Approximate values from a learned model for real and hypothetical materials (not simulated directly):

When Mg3Ta4ReRh4 (space group P4/mmm) is calculated with ML-r²SCAN, the bulk modulus is 161 GPa.

We ran ML-r²SCAN on PtNi9Sc2 (space group #123) and found that its plasma frequency is 3.4 eV.